Machine-learning estimates, not calculations

surrogate HSE06 predicts that Te substituting for As paired with the Cl-on-As substitution at nearest-neighbour distance in zinc-blende GaAs has a binding energy with pair and constituents neutral of 0.3 eV.